Estimated by a model fitted to DFT

1. monoclinic HfO2 (space group P21/c), nearest-neighbor pair of a beryllium atom at an interstitial site and a La_Hf substitution: ML-estimated HSE06 reaction energy gain for La_Hf(-1) + Be_i(-2) → La_Hf–Be_i(-3) 0.02 eV
2. Al2O3 (space group R-3c), S on interstitial sites carrying total charge 0, corundum: ML-r2SCAN kinetic barrier to long-range diffusion 1.37 eV
3. quartz (SiO2) (space group P3221), single O interstitial with a single Be interstitial as its nearest neighbour: ML-predicted HSE06 charge-conserving binding energy for Be_i(+2) + O_i(-2) → Be_i–O_i(0) 4.58 eV
4. wurtzite aluminum nitride, Hf substitutional on Al neighboring a vanadium interstitial defect: surrogate HSE06 binding energy of the complex (energy released on pairing) for neutral pair from neutral constituents 1.47 eV
5. wurtzite GaN, Mn_i-O_i complex: ML-predicted HSE06 binding energy of the neutral pair 1.53 eV
6. 4H-SiC, complex of the F interstitial and the Sb-on-C substitution at nearest-neighbour separation: ML-HSE06 fixed-charge binding energy for Sb_C(+1) + F_i(+1) → Sb_C–F_i(+2) 0.15 eV
7. Ga2O3 (space group C2/m), He_i^0, β-phase: surrogate r2SCAN migration barrier 0.54 eV
8. HfZrO4 (space group Pc), complex of one Cu atom in place of a host Zr atom and Ga on the Hf sublattice at nearest-neighbour separation, an ordered alloy: surrogate HSE06 binding energy for all-neutral constituents 0.96 eV